{"formula": "Ba3W/amorphous Al2O3 gate stack", "xc": "ML-r²SCAN", "remark": "a learned potential made the glass", "unrelaxed W_ad [J m-2]": 2.41}
{"formula": "TiSi3/amorphous SiO2 gate stack", "xc": "ML-r²SCAN", "remark": "a learned potential made the glass", "unrelaxed W_ad [J m-2]": 0.63}
{"formula": "largely disordered Hf3Cu on amorphous HfO2 with 4.5 O/nm² between them", "xc": "ML-r²SCAN", "remark": "a learned potential made the glass", "unrelaxed W_ad [J m-2]": 3.78}
{"formula": "Os3Be/amorphous ZrO2 gate stack", "xc": "ML-r²SCAN", "remark": "a learned potential made the glass", "unrelaxed W_ad [J m-2]": 2.87}